ML-r2SCAN predicts that Rh3RuV2 (P2/m) has a shear modulus μ of 128 GPa.
ML-r2SCAN+rVV10 predicts that ordered Ba0.5Ca0.5Cl2 (I41/a) has a shear modulus μ of 10 GPa.
ML-r2SCAN gives Ru6Rh9Lu2 (P6/mmm) a shear modulus μ of 105 GPa.
ML-r2SCAN gives Sr7I2F12 (P-6) a shear modulus μ of 28 GPa.
ML-HSE06 predicts that V3Zn2Pb2AgO12 (I41/acd) has a shear modulus μ of 40 GPa.
ML-r2SCAN gives Al20Cu2Zr (P-3) a shear modulus μ of 40 GPa.
ML-r2SCAN predicts that SnCa4N4 (P21) has a shear modulus μ of 42 GPa.
ML-r2SCAN+rVV10 gives Nb2Ta2Zr2O11F6 (P1) a shear modulus μ of 55 GPa.
ML-r2SCAN predicts that Au2MoTi3 (Cmmm) has a shear modulus μ of 54 GPa.
ML-r2SCAN+rVV10 predicts that Ga21Sn7Te32As2Pb (Cm) has a shear modulus μ of 14 GPa.
ML-r2SCAN predicts that Ga8NiSc2 (P4/mmm) has a shear modulus μ of 46 GPa.
ML-r2SCAN gives BiSc2 (Ccce) a shear modulus μ of 36 GPa.
ML-r2SCAN predicts that roterbärite (PdCuBiSe3) has a shear modulus μ of 20 GPa.
ML-r2SCAN+U+rVV10 gives AlVSiBO6 (P21/c) a shear modulus μ of 120 GPa.
ML-r2SCAN predicts that AlGaPdSr (R3m) has a shear modulus μ of 30 GPa.
ML-r2SCAN predicts that Ag4NbHf3Y8 (R-3m) has a shear modulus μ of 28 GPa.
ML-r2SCAN+rVV10 predicts that Mn6GePo4 (I4/mmm) has a shear modulus μ of 15 GPa.
ML-r2SCAN predicts that Ca5Al2ZnGe10Pb9 (P-3m1) has a shear modulus μ of 24 GPa.
ML-r2SCAN gives Ir2Ge3Se3 (Pm) a shear modulus μ of 77 GPa.
ML-r2SCAN gives Cu20Sn2Ge3S20 (P312) a shear modulus μ of 31 GPa.
ML-r2SCAN+rVV10 gives AlNbCo2 (Fm-3m) a shear modulus μ of 115 GPa.
ML-r2SCAN predicts that RuNbB2 (R3) has a shear modulus μ of 121 GPa.
ML-r2SCAN+rVV10 predicts that Bi2Se2Te (R3m) has a shear modulus μ of 19 GPa.
ML-r2SCAN gives Mn3TcTh2 (R-3m) a shear modulus μ of 37 GPa.